Estimates for ideal, clean interfaces

Calculations on a film of Zr5Ge3(10-10) (P6_3/mcm) on Co2FeSi(110) (Fm-3m) with surrogate r2SCAN+rVV10 yield a work of separation of 3.9 J/m². With surrogate r2SCAN+rVV10, we obtain for a film of Ru(0001) (P6_3/mmc) on SrO(100) (Fm-3m) (remark: this method failed a lab check: work of separation) a work of separation of 0.9 J/m². Calculations on a film of La2O3(110) (Ia-3) on YScO3(001) (Pnma) with surrogate r2SCAN+rVV10 yield a work of separation of 1.7 J/m². With surrogate r2SCAN+rVV10, we obtain for a film of CuTe(001) (Pmmn) on Sn(100) (I4_1/amd) a work of separation of 0.4 J/m². Calculations on a film of Nb2AlC(0001) (P6_3/mmc) on Bi4Se3(0001) (R-3m) with surrogate r2SCAN+rVV10 yield a work of separation of 2.9 J/m². Calculations on a film of NbTe2(10-1) (C2/m) on C(110) (Fd-3m) with surrogate r2SCAN+rVV10 (remark: this method failed a lab check: work of separation) yield a work of separation of 1.7 J/m². Calculations on a film of Cu3Al(100) (Pmmn) on Ti3InN(111) (Pm-3m) with surrogate r2SCAN+rVV10 yield a work of separation of 3.2 J/m². Calculations on Ag(111) on C-terminated Ti3AlC(001) with surrogate r2SCAN+rVV10 (remark: this method has passed no lab check, and failed one on pairs that react) yield a work of separation of 2.1 J/m².